Task: estimate the ML-r2SCAN result for the (10-10) surface of Tl3ScSe3 (space group P63/m).
Answer: VBM depth below vacuum 4.55 eV

Q: What does ML-r2SCAN give for a (11-1) slab of barium magnesium gallium nitride BaMg<sub>2</sub>Ga<sub>2</sub>N<sub>4</sub> (space group Cm)?
A: The VBM depth below vacuum is 3.03 eV.

Q: What does ML-r2SCAN+D4 give for a (101) slab of SO<sub>2</sub> (sulfur dioxide) (space group I-42d)?
A: The VBM depth below vacuum is 8.15 eV.

Q: What does ML-r2SCAN+rVV10 give for the (1-10) surface of C14H14O3 (space group P-1)?
A: The VBM depth below vacuum is 5.33 eV.

Q: What does ML-r2SCAN give for an ordered LaI<sub>1.5</sub>Cl<sub>1.5</sub>(010) slab (space group Cm)?
A: The VBM depth below vacuum is 6.88 eV.

Task: estimate the ML-r2SCAN result for an Al<sub>2</sub>GaK<sub>2</sub>LiTe<sub>6</sub>(01-18) slab (space group R-3m).
Answer: VBM depth below vacuum 4.77 eV

Q: What does ML-r2SCAN give for a (001) slab of GeO<sub>2</sub> (germanium dioxide) (space group Pnma)?
A: The VBM depth below vacuum is 8.24 eV.

Q: What does ML-r2SCAN give for a (010) slab of sodium molybdenum oxide Na<sub>4</sub>MoO<sub>5</sub> (space group P-1)?
A: The VBM depth below vacuum is 4.33 eV.

Q: What does ML-r2SCAN give for a KAsP<sub>2</sub>O<sub>7</sub>(010) slab (space group P2<sub>1</sub>/c)?
A: The VBM depth below vacuum is 7.16 eV.

Q: What does ML-r2SCAN+U give for a Na<sub>2</sub>LiMgCO<sub>7</sub>P(100) slab (space group P2<sub>1</sub>/m)?
A: The VBM depth below vacuum is 6.03 eV.

Q: What does ML-r2SCAN give for a (100) slab of calcium vanadium tungsten oxide Ca<sub>12</sub>V<sub>7</sub>WO<sub>32</sub> (space group P1)?
A: The VBM depth below vacuum is 3.89 eV.

Q: What does ML-r2SCAN+rVV10 give for a (010) slab of RhO(OH) (rhodium oxyhydroxide) (space group Pmn2<sub>1</sub>)?
A: The VBM depth below vacuum is 3.74 eV.

Task: estimate the ML-r2SCAN result for a (011) slab of MoO<sub>3</sub> (molybdenum trioxide) (space group P2<sub>1</sub>/c).
Answer: VBM depth below vacuum 8.29 eV

Task: estimate the ML-r2SCAN result for the (100) surface of MgS (space group P21/m).
Answer: VBM depth below vacuum 6.07 eV

Task: estimate the ML-r2SCAN result for the (001) surface of RbAlF4 (space group Pmmn).
Answer: VBM depth below vacuum 6.57 eV

Task: estimate the ML-r2SCAN+rVV10 result for a (103) slab of MgGeP<sub>2</sub> (magnesium germanium phosphide) (space group I-42d).
Answer: VBM depth below vacuum 5.34 eV